{"compound": "Tm2MgC", "space_group": "R-3m, No. 166", "method": "ML-DFT (r2SCAN)", "bulk modulus [GPa]": 60}